Nb3Ni9Pd4Pt6 [P63/mmc, #194], (0001) slab by ML-DFT (r2SCAN) -> E_surf 1.51 J/m2
NbSn [Pnma, #62], (011) slab by ML-BEEF-vdW, on RPBE's structures -> CH3 adsorption energy (BEEF-vdW) 0.28 eV
V5La3Se [P63/mcm, #193], (0001) slab by ML-DFT (r2SCAN) -> E_vac − EF 3.11 eV
NaFeS2 [I-42d, #122] by ML-r2SCAN and r2SCAN+rVV10 -> ε(0) 9.4
Zr3Cu4Si2/diamond(111) by ML-r2SCAN with HSE06 band edges (remark: this method failed a lab check) -> Ec − EF at the interface 4.04 eV
amorphous (In2O3)0.282(ZnO)0.346(WO3)0.282(SnO2)0.09 by ML-r2SCAN+rVV10 (remark: a learned potential made the glass) -> ρ 6.70 g cm⁻³
Ti2CCl2/1L GaS contact by ML-r2SCAN+rVV10 -> ideal work of separation (unrelaxed) 0.23 J/m2
Al(001) on a MoB(112) substrate by ML-r2SCAN+rVV10 (remark: this method failed a lab check) -> work of separation W_sep 3.15 J/m2
LiVO3·H2O [Pnma, #62], antimony substitutional on oxygen (Sb_O) by ML-r2SCAN+rVV10 with HSE06 band edges (remark: further charges may be stable) -> (0/+1) level relative to the valence band maximum 3.12 eV
BeGeN2 [Pna21], (100) surface by ML-r2SCAN+rVV10 -> E_vac − E_VBM 5.79 eV
Tl2CeBiSe4 [P2/m, #10], (001) slab, from the bulk band edges by ML-r2SCAN+rVV10 -> E_vac − E_VBM 3.51 eV
Li2Nb4O11 [C2/c] by ML-DFT (r2SCAN) -> estimated band gap 3.26 eV
Y3Dy5O12 [R3, #146] by ML-DFT (r2SCAN) -> isotope-pure κph at T = 300 K, averaged over directions (BTE, r2SCAN) 9.5 W/(m·K)
MgTl6Sn3Se10 [P21/c, #14] by ML-hybrid DFT (HSE06) -> electronic dielectric constant 8.1
Be(0001) on YB6(111) (calcium hexaboride structure) by ML-r2SCAN+rVV10 (remark: this method failed a lab check) -> work of separation W_sep 2.12 J/m2
RuAl(110)/1L HfSe2 contact by ML-r2SCAN+rVV10 -> ideal work of separation (unrelaxed) 1.21 J/m2
hexagonal MoS2(0001) with a monoclinic LuTaO4(010) overlayer by ML-r2SCAN+rVV10 (remark: this method failed a lab check) -> work of separation W_sep 0.33 J/m2
amorphous Sb74Y26 oxide by an ML model of a learned potential -> ρ 4.64 g cm⁻³
monolayer WS2 on Nb2CS2 by ML-r2SCAN+rVV10 -> ideal work of separation (unrelaxed) 0.33 J/m2
AgMg(110) on a Sn-terminated Zr2SnC(0001) substrate by ML-r2SCAN+rVV10 (remark: this method failed a lab check) -> work of separation W_sep 1.94 J/m2
GaAlP2 [R3m], P on Al's site, in the growth that favours it most by ML-r2SCAN+rVV10 with HSE06 band edges (remark: further charges may be stable) -> defect formation energy with EF halfway between the VBM and CBM 1.83 eV
CaLu2O4 [P2/m, #10] by ML-hybrid DFT (HSE06) -> electronic dielectric constant 3.58
PtSeS [R3m, #160], antimony substitutional on sulfur (SbS) by ML-DD-RSH-CAM (remark: further charges may be stable) -> (0/+1) level relative to the valence band maximum 0.09 eV
Ca3MoN4 [Pmn21, #31] by ML-DFT (r2SCAN) (remark: without LO-TO splitting) -> ω_max(Γ) 868 cm-1
ZnCr5Se8 [F-43m, #216] by ML-DFT (r2SCAN) -> bulk modulus B0 74 GPa
a-Ti0.6Si0.4O2/1L WSe2 interface by ML-r2SCAN with hybrid band edges (remark: a learned potential made the glass; this method failed a lab check) -> conduction band offset (barrier for electrons) 0.18 eV
SrMgSbF [P4/nmm, #129], (100) slab, from the bulk band edges by ML-DFT (r2SCAN) -> E_vac − E_VBM 3.87 eV
AlAs0.6875P0.3125/Si0.09375Ge0.78125Sn0.125, pseudomorphic on In0.25Ga0.75As(110) by ML-HSE06 with spin–orbit coupling (remark: this method failed a lab check) -> barrier height for holes going from AlAs0.6875P0.3125 to Si0.09375Ge0.78125Sn0.125 -1.31 eV
LaPt2/Ga2AsP(110) by ML-DFT (r2SCAN) -> specific interface energy γi 0.29 J/m2
amorphous Al0.7Ca0.18B0.12O1.27N0.1 by ML-r2SCAN+rVV10 (remark: a learned potential made the glass) -> E 114 GPa
HgAlPS [P-1, #2], (-125) slab, from the bulk band edges by ML-DFT (r2SCAN) -> E_vac − E_VBM 6.00 eV
monolayer ZrSe3 on Pt(100) by ML-r2SCAN+rVV10 -> ideal work of separation (unrelaxed) 2.18 J/m2